ThNiSi (space group P6_3/mmc)
functional: ML-r²SCAN
reflectance (550 nm): 46.3 %

Sc3SnAs2Ir4Pt2 (space group R3m)
functional: ML-r²SCAN
reflectance (550 nm): 46.8 %

Co2Fe3Ga (space group I4_1/amd)
functional: ML-r²SCAN
reflectance (550 nm): 55.3 %

La3RhMn2Sn3 (space group P-62m)
functional: ML-r²SCAN
reflectance (550 nm): 49.4 %